Estimates, from a fitted model

# ML-estimated elastic constant C44 [GPa]; ML-estimated melting temperature [K]
Ca2Ni13Ge7, 65, 1399
CuBHO3, 32, 1046
Y2Ti2MnO8, 75, 1884
ZrGePd, 90, 1919
Sc3Mg, 36, 1378
LiCdI3, 6.7, 650
Nb1.3Li1.7, 21, 939
AgCl0.7Br0.3, 6.4, 703
V0.75P0.25O1.01, 90, 1948
TaZn2, 90, 1604